Estimates for ideal, clean interfaces

Task: estimate the surrogate r2SCAN+rVV10 result for Sr (001) in contact with Ti-terminated 211 MAX-structured Ti$_2$SC (0001) (remark: this method has passed no lab check, and failed one on pairs that react).
Answer: work of interfacial separation per unit area 1.57 J/m^2

Q: What does surrogate r2SCAN+rVV10 give for cubic GaP (100) covered by cubic PaN (100) (remark: this method failed a lab check: work of separation)?
A: The interface separation energy is 1.94 J/m^2.

Q: What does surrogate r2SCAN+rVV10 give for Ca (111) in contact with rock salt-structured NaCl (110) (remark: this method failed a lab check: a work of adhesion's change between two substrates)?
A: The work of interfacial separation per unit area is 0.51 J/m^2.

Task: estimate the surrogate r2SCAN+rVV10 result for orthorhombic IrSi (101) covered by cubic PdCu$_3$ (100).
Answer: interface separation energy 3.41 J/m^2

Q: What does surrogate r2SCAN+rVV10 give for P-4m2 CdZnTe2(112) [zincblende (110)] on I-42d AgAlSe2(101)?
A: The interface separation energy is 0.53 J/m^2.

Task: estimate the surrogate r2SCAN+rVV10 result for cubic Xe (110) covered by tetragonal CuAlTe$_2$ (103).
Answer: interface separation energy 0.17 J/m^2

Task: estimate the surrogate r2SCAN+rVV10 result for cubic Pd (100) covered by tetragonal Hf$_2$Si (211).
Answer: interface separation energy 5.21 J/m^2

Task: estimate the surrogate r2SCAN+rVV10 result for hexagonal Li$_3$N (10-10) covered by trigonal HfS$_2$ (0001).
Answer: interface separation energy 0.62 J/m^2